Surrogate-model predictions

Calculations on P63/mmc Pt2Si3(0001) on P63/mmc MnSb(10-10) with surrogate r2SCAN+rVV10 yield a work of separation of 1.81 J/m2.
Calculations on the Pd (100)/Li₂O (111) interface with surrogate r2SCAN+rVV10 (remark: this method failed a lab check: work of separation) yield a work of separation of 1.02 J/m2.